| Compound | Symmetry | System | Functional | Median heat-carrier lifetime [ps] |
|---|---|---|---|---|
| tetragonal Ca11(GeN2)2N6 | P42/mnm, No. 136 | at a temperature of 300 K | ML-r2SCAN | 7.3 |
| triclinic CsPO3 | P-1, No. 2 | at a temperature of 300 K | ML-r2SCAN | 2.87 |
| rhombohedral magnesium tin sulfide Mg2Sn3S8 | R-3m, No. 166 | at a temperature of 300 K | ML-r2SCAN+rVV10 | 28.3 |
| monoclinic Ba3TeO6 | P21/c, No. 14 | at a temperature of 300 K | ML-r2SCAN | 2.61 |